# Approximate values from a learned model (not calculations)

In3Re in contact with HfO2
functional: ML-r2SCAN meta-GGA
remark: a learned potential made the glass; this method failed a lab check
metal gate effective work function: 3.97 eV

Ca3Ti on amorphous Al2O3
functional: ML-r2SCAN meta-GGA
remark: a learned potential made the glass; this method failed a lab check
metal gate effective work function: 3.29 eV

largely disordered WMn in contact with ZrO2, interfacial oxygen 2 nm⁻²
functional: ML-r2SCAN meta-GGA
remark: a learned potential made the glass; this method failed a lab check
metal gate effective work function: 4.10 eV

crystalline W3TlC4 in contact with Al2O3
functional: ML-r2SCAN meta-GGA
remark: a learned potential made the glass; this method failed a lab check
metal gate effective work function: 4.22 eV